# Approximate values from a learned model for real and hypothetical materials (not first-principles results)

Calculations on F-43m LiZnP(110) on F-43m YP(110) with ML-r²SCAN+rVV10 with HSE06 band edges yield a valence offset (film less substrate) of 0.8 eV.
With ML-DFT-r2SCAN, we obtain for the (103) face of calcium yttrium silver oxide CaYAgO3 (P21/m) (from the bulk band edges) an ionization energy of 4.7 eV.
Calculations on Na on Ba's site in BaO (Fm-3m) with ML-DD-RSH-CAM (remark: further charges may be stable) yield a transition level above valence band (0/-1) of 1.3 eV.
Calculations on HfOs on GaAs(001) with ML-r²SCAN with HSE06 band edges (remark: this method failed a lab check) yield an electron barrier of 0.5 eV.
With ML-r²SCAN+rVV10, we obtain for a two-layer CrCu2Se4 slab (remark: this method failed a lab check) a work of separation of 0.35 J/m².
Calculations on Br2 Cl2 I2 In1 Tl1 (Cm) with ML-r²SCAN+rVV10 yield an electron effective mass of 0.6 electron masses.
Calculations on cubic BN (110) deposited on hexagonal Sc2O2S (0001) with ML-r²SCAN+rVV10 with HSE06 band edges yield a valence offset (film less substrate) of -0.6 eV.
Calculations on the sodium holmium hafnium sulfide NaHoHf3S8 (R-3m) with ML-DFT-HSE06 yield an electronic permittivity of 5.5.
Calculations on Cs2RbCrF6 (Fm-3m) with ML-r²SCAN+U+rVV10 yield a formation energy of -3.2 eV per atom.
With ML-r²SCAN+rVV10, we obtain for Ba4Sb2N (I4/mmm) a bulk modulus of 35 GPa.
With ML-r²SCAN and r²SCAN+rVV10, we obtain for the copper palladium rhodium sulfide CuPdRhS4 (Imma) a static dielectric constant of 20.
Calculations on the AlxGa1−xP (x = 0.75)/Al0.5Ga0.5As0.5P0.5 heterojunction on GaP(001) with ML-HSE06 with spin–orbit coupling (remark: this method failed a lab check) yield an electron barrier from the first layer into the second of 0.2 eV.
Calculations on the (001) face of Hf-V-Pb compound Hf3V2Pb6 (Pmmn) with ML-DFT-r2SCAN yield a work function of 4.2 eV.
Calculations on the magnesium zinc phosphide MgZn2P2 (P-3m1) with ML-DFT-r2SCAN yield a formation energy of -0.5 eV per atom.
Calculations on Y3TiAl8 (R3m) with ML-DFT-r2SCAN yield a plasma frequency of 2.6 eV.
With ML-RPBE, we obtain for C32 Ga15 Hf1 La20 Pa3 Zr1(001) surface (Cm) an adsorption energy of N by RPBE of -0.5 eV.
With ML-r²SCAN with HSE06 band edges, we obtain for interstitial Be in Nb2Ir2GaP (I-42d) (remark: further charges may be stable) a transition level above valence band (+1/0) of 0.9 eV.
With ML-DFT-r2SCAN, we obtain for the cesium strontium arsenide CsSr2As (R-3m) a plasma frequency of 1.6 eV.
Calculations on the potassium bismuth gallium sulfide K3Bi2GaS6 (C2/m) with ML-r²SCAN+rVV10 yield a predicted band gap of 1.9 eV.
With ML-DFT-r2SCAN, we obtain for I1 Nb3 O15 Pr3 Rb1 (I-42d) a static dielectric constant of 23.
Calculations on the (10-12) face of strontium thulium silicide Sr5TmSi4 (P63/mmc) with ML-DFT-r2SCAN yield a work function of 2.5 eV.
With ML-r²SCAN+rVV10, we obtain for B–Pb–O glass (28.3 at.% B, 14.6 at.% Pb and 57.1 at.% O) (remark: a learned potential made the glass) a Young's modulus of 37 GPa.
With ML-DFT-r2SCAN, we obtain for the titanium carbide Ti10C9 (C2/c) a plasma frequency of 2.8 eV.
Calculations on O vacancy in RbIO4 (I41/a) with ML-DFT-HSE06 (remark: further charges may be stable) yield a transition level above valence band (+1/0) of 1.2 eV.